Estimates, from a fitted model

ML-estimated fundamental gap [electron-volts]:
KNb2PS10 is 1.84
Be3P2 is 1.56
K7BrN2 is 1.27
AgGa0.9In0.1Te2 is 1.26
CdH2C2O4 is 4.61
La3SiLiSe7 is 2.35
Ge0.85Sn0.15 is 0.40
CsIn7O11 is 3.08
Rb6IrGeO7 is 1.33
DyV2Si2BiO12 is 2.80
CuRhH6 is 2.46
NiSc2O3.45Se0.55 is 2.30
S4SrYb2 is 2.39
AgGe3HO7 (P2_12_12_1) is 3.50
Zn0.87Mn0.13Ga2Se4 is 2.41
MnCl1.8I0.2 (P-3m1) is 5.00
Cd0.94Hg0.06Cl2 is 5.67
Dy4Fe(SbS5)2 is 0.95
Li6.79Na0.21PN4 is 3.91
Ba0.08Ca0.92NbNO2 is 2.18
Zn0.2Be0.8O is 7.47
Ge0.9O0.1 is 0.79
Ba3Gd2Br2O5 is 4.67
SrLi2Ge0.2Si0.8Se4 is 2.97
Zn0.91Sn0.09S is 3.03
GeLiO4Y is 5.69
Cs0.8Rb0.2AgCl2 is 3.96
ordered Cd0.75Hg0.25S is 1.80
CsNb3Se2O12 is 3.48
AlNiH14 is 6.27
La2FeNbO7 (Fd-3m) is 2.13
Rb2.99Li0.01Bi2Br9 is 2.55